amorphous zirconia covered by crystalline Mo3Ta, with 4.5 O/nm² at the interface by ML-DFT-r2SCAN (remark: a learned potential made the glass) -> work of separation W_sep without relaxation 3.1 J m⁻²
amorphous hafnium oxide covered by Ru3Mo, with 2 O/nm² at the interface by ML-DFT-r2SCAN (remark: a learned potential made the glass) -> work of separation W_sep without relaxation 2.4 J m⁻²